{"formula": "cubic Au(110) grown on rhombohedral MnTiO3(0001)", "xc": "ML-r²SCAN+rVV10", "shortest interatomic distance across the interface [angstrom]": 2.55}
{"formula": "trigonal CaMg2Bi2(0001) grown on cubic LuNiSb(110)", "xc": "ML-r²SCAN+rVV10", "shortest interatomic distance across the interface [angstrom]": 2.59}
{"formula": "cubic LiBr(110) grown on rhombohedral LaAlO3(0001)", "xc": "ML-r²SCAN+rVV10", "shortest interatomic distance across the interface [angstrom]": 1.85}
{"formula": "hexagonal Ru(10-10) grown on rhombohedral BaTiF6(10-10)", "xc": "ML-r²SCAN+rVV10", "shortest interatomic distance across the interface [angstrom]": 2.18}
{"formula": "trigonal IrGe4(0001) grown on trigonal SrMg2Sb2(0001)", "xc": "ML-r²SCAN+rVV10", "shortest interatomic distance across the interface [angstrom]": 2.65}
{"formula": "cubic TmAu(110) grown on rhombohedral Al2O3(0001)", "xc": "ML-r²SCAN+rVV10", "shortest interatomic distance across the interface [angstrom]": 2.30}
{"formula": "P-6m2 MoP(10-10) on R-3m CsICl2(01-12)", "xc": "ML-r²SCAN+rVV10", "shortest interatomic distance across the interface [angstrom]": 2.48}
{"formula": "tetragonal BaNb7O9(001) grown on rhombohedral BiFeO3(11-20)", "xc": "ML-r²SCAN+rVV10", "shortest interatomic distance across the interface [angstrom]": 2.08}
{"formula": "trigonal BiPO4(0001) grown on tetragonal CuInSe2(101), lattice match 2", "xc": "ML-r²SCAN+rVV10", "shortest interatomic distance across the interface [angstrom]": 2.12}
{"formula": "P63/mcm Ti5Si3(10-10) on P6/mmm CoSn(20-21)", "xc": "ML-r²SCAN+rVV10", "shortest interatomic distance across the interface [angstrom]": 2.25}
{"formula": "Fm-3m Cu(100) on P4/mmm TiAlN2(001) [rock salt (100)]", "xc": "ML-r²SCAN+rVV10", "shortest interatomic distance across the interface [angstrom]": 2.26}
{"formula": "tetragonal WO3(001) grown on tetragonal SnF4(001)", "xc": "ML-r²SCAN+rVV10", "shortest interatomic distance across the interface [angstrom]": 2.63}
{"formula": "Pnma Rb2ZnCl4(001) on P42/mnm TaO2(100)", "xc": "ML-r²SCAN+rVV10", "shortest interatomic distance across the interface [angstrom]": 2.44}
{"formula": "R-3m SrCN2(01-12) on Cmc21 Rb2S3(010)", "xc": "ML-r²SCAN+rVV10", "shortest interatomic distance across the interface [angstrom]": 2.88}
{"formula": "cubic AlP(111)B grown on SO2(110) [P41212], lattice match 2", "xc": "ML-r²SCAN+rVV10", "shortest interatomic distance across the interface [angstrom]": 1.73}
{"formula": "R32 Ni3S2(01-12) on Aea2 Si2CN4(100)", "xc": "ML-r²SCAN+rVV10", "shortest interatomic distance across the interface [angstrom]": 1.89}